Estimates, from a fitted model

# ML-estimated fundamental band gap [eV]; ML-estimated incompressibility [GPa]; ML-estimated Debye temperature [K]; ML-estimated linear expansion coefficient [10⁻⁶ K⁻¹]
Sn2SbS0.57Se1.43I3 is 1.53, 20.9, 142, 22.0
NaPd0.03Co0.97F4 is 2.91, 43.9, 358, 19.4
LiSiCu3S4 is 2.97, 79, 350, 10.8
Au3Cu4Mn2RbSe22 is 0.81, 37.8, 194, 14.9
HgAg4Se3 is 0.62, 52, 141, 21.3
Zn5Ba4Sb4SeO5 is 0.59, 55, 246, 15.9
AgBiSe1.6O0.01S0.19Te0.2 is 0.49, 52, 165, 18.9
AgGa3Cd2Se6 [#15] is 1.88, 48.8, 207, 7.2